amorphous Si52Sc32La16 oxynitride with 36% N by ML-DFT-r2SCAN (remark: a learned potential made the glass) -> formation energy -2.59 eV/atom
LiCoBr2Cl in P-1, (010) surface, from the bulk band edges by ML-DFT-HSE06 -> ionization energy 7.65 eV
Ti in P6$_{3}$/mmc, dilute solid solution of tantalum by ML-DFT-r2SCAN -> heat of solution from its element 0.33 eV
AgCr$_{2}$S$_{4}$ in C2/m by ML-DFT-r2SCAN -> plasma frequency 1.92 eV
amorphous As18Si5Te64Se13 by an ML model of a learned potential -> density 5.21 g/cm³
ScAlTiO$_{5}$ in Pnnm by ML-DFT-r2SCAN -> mean electron mass 2.64 m_e
Fd-3m ZnFe2O4(110) on Cccm SrGa2Te4(010) by ML-r²SCAN+rVV10 (remark: this method failed a lab check) -> work of separation 0.80 J/m²
Ba$_{2}$Pd$_{6}$SnP in C2/m by ML-DFT-r2SCAN -> plasma frequency 2.84 eV
K$_{2}$UBi$_{2}$Sb$_{2}$O$_{12}$ in P2$_{1}$2$_{1}$2 by ML-r²SCAN+U -> mean electron mass 23.5 m_e
Y$_{3}$TaO$_{7}$(100) (C222$_{1}$)/Sr$_{3}$SiO(100) (Pnma) heterostructure by ML-r²SCAN+rVV10 with HSE06 band edges -> valence offset (film less substrate) -4.36 eV
amorphous Si96Mg4 oxide by ML-DFT-r2SCAN (remark: a learned potential made the glass) -> estimated gap with tail states 5.04 eV
R-3 MgTiO3(01-12) on Pnnm Pd2B(101) by ML-r²SCAN+rVV10 (remark: this method failed a lab check) -> work of separation 1.37 J/m²